CaCuN (Pnma), Ca_i
functional: ML-r2SCAN with HSE06 band edges
remark: further charges may be stable
ε(0/+1) − E_v: 1.17 eV

Hf2O3Te (C2/m), Vac_Te
functional: ML-DD-RSH-CAM
remark: further charges may be stable
ε(0/+1) − E_v: 1.27 eV